According to ML-r²SCAN+U, MgTi3CoBi3IrO15 [P4/mmm] has a predicted energy gap of 0.20 eV.
According to ML-r²SCAN+U+rVV10, FeTlO2(SO4) [P1] has a predicted energy gap of 1.79 eV.